Cmcm YGe(010) on Cm AlGa3N4(010) [wurtzite (11-20)] by ML-r2SCAN+rVV10 with HSE06 band edges (remark: this method failed a lab check) => E$_c$ − E$_F$ at the interface 1.30 eV
Ca3Sc2Si3O12 (Ia-3d), Ca and Sc on each other's sites, charge: 0 by ML-r2SCAN => total energy change on exchanging the positions of two nearby atoms 1.94 eV